# Predictions of a model fitted to DFT for real and hypothetical materials (not simulated directly)

Calculations on the IrCr–a-SiO2 interface with ML-DFT (r2SCAN) (remark: a learned potential made the glass) yield an unrelaxed W_sep of 1.13 J/m².